# Values estimated by a neural network for real and hypothetical materials (not first-principles results)

[ML-r²SCAN] Ti4AuSnN2 (P-6m2): σ_abs/V for a small spherical nanoparticle in water at λ = 700–1350 nm = 4.74 μm²/μm³
[ML-r2SCAN shifted to the HSE06 gap] RbAgC2 (P4_2/mmc): optical birefringence (λ → ∞) = 0.202